Estimated by a model fitted to DFT

With surrogate HSE06, we obtain for Mo on Ga's site next to Na on Ga's site in beta-Ga2O3 (C2/m) a binding energy for Mo_Ga(+3) + Na_Ga(-1) → Mo_Ga–Na_Ga(+2) of 1.6 eV.
With ML-HSE06, we obtain for Ga substituting for C paired with one Li atom in an interstitial position at nearest-neighbour distance in 3C-SiC a binding energy associated with Ga_C(0) + Li_i(+1) → Ga_C–Li_i(+1) of 0.52 eV.
Calculations on the H_i-Na_i complex in monoclinic ZrO2 with ML-predicted HSE06 yield an energy gain upon H_i(-1) + Na_i(+1) → H_i–Na_i(0) of 0.5 eV.
Calculations on substitutional W on the Hf sublattice next to interstitial H in HfO2 (Pca21) with estimated HSE06 (remark: shallow levels aren't counted) yield a (+3/+2) level measured from the valence band maximum of 2.91 eV.